Machine-learning estimates

## monoclinic Ir-Au compound IrAu2 (space group C2/m, #12)
ML-PBEsol + spin-orbit coupling results
bulk resistivity at room temperature: 16.6 μΩ-cm

## tetragonal Sm2NCl (space group P-4m2, #115)
ML-DFT-r2SCAN results
bulk resistivity at room temperature: 40.5 μΩ-cm

## rhombohedral nickel beryllium silicide Ni2Be3Si (space group R-3m, #166)
ML-DFT-r2SCAN results
bulk resistivity at room temperature: 11.9 μΩ-cm

## AuIn2Te4 (space group P-6m2)
ML-PBEsol + spin-orbit coupling results
bulk resistivity at room temperature: 78 μΩ-cm

## orthorhombic manganese cobalt silicide Mn2CoSi3 (space group Pnma, #62)
ML-DFT-PBEsol results
bulk resistivity at room temperature: 76 μΩ-cm

## cubic Co-Ni compound CoNi7 (space group Fm-3m, #225)
ML-DFT-PBEsol results
bulk resistivity at room temperature: 2.18 μΩ-cm

## hexagonal Ti4NbCN4 (space group P6_3mc, #186)
ML-DFT-r2SCAN results
bulk resistivity at room temperature: 39.3 μΩ-cm

## AgCaIr2Ge2 (space group Pm-3m)
ML-DFT-r2SCAN results
bulk resistivity at room temperature: 25.3 μΩ-cm